Estimated by a model fitted to DFT

Within ML-estimated r2SCAN+rVV10, iron(110)/PtCoO2(01-12) is found to have a work of separation per unit area of 3.47 J m-2.
tungsten carbide (10-11)/dinickel silicide (001) was studied in ML-estimated r2SCAN+rVV10, where its work of separation per unit area equals 4.96 J m-2.
Within ML-estimated r2SCAN+rVV10, Pnma ThSe2(001) on P63/mmc BaAgP(0001) is found to have a work of separation per unit area of 1.14 J m-2.
Within ML-estimated r2SCAN+rVV10, Ta2AlC(0001)/potassium chloride (100) (remark: this method failed a lab check: work of separation) is found to have a work of separation per unit area of 0.39 J m-2.